ML estimates for possibly hypothetical materials (not simulated directly)

Zn3In20NiO32 [P-43m] was studied in ML-r2SCAN+rVV10, where its shear modulus equals 53 GPa.